Calculated results with some random noise added

[approximate HSE] HfO2 (Pca21), Sr on Hf's site next to interstitial H (remark: the host may rearrange around Sr_Hf–H_i(+2); the host may rearrange around Sr_Hf–H_i(+1)): ε(+/2+) − Ev = 0.97 eV
[approximate HSE] 3C-CSi (F-43m, cubic), (V_C–V_C) defect complex: ε(0/+) − Ev = 1.72 eV
[approximate HSE] zircon-type HfO4Si, (H_i–Y_Hf) defect complex: ε(2−/0) − Ev = 4.78 eV
[approximate HSE] cubic O3Sc2 (Ia-3, cubic), (Si_Sc–N_O) defect complex: ε(+/2+) − Ev = 2.4 eV
[approximate HSE] α-Al2O3 (R-3c, rhombohedral), (V_Al–Zn_Al) defect complex (remark: Zn_Al–v_Al(-4) may not be converged; Zn_Al–v_Al can rearrange into a lower defect): ε(4−/3−) − Ev = 2.19 eV
[approximate HSE] monoclinic O2Zr, (Ti_Zr–Hf_Zr) defect complex: ε(−/0) − Ev = 3.65 eV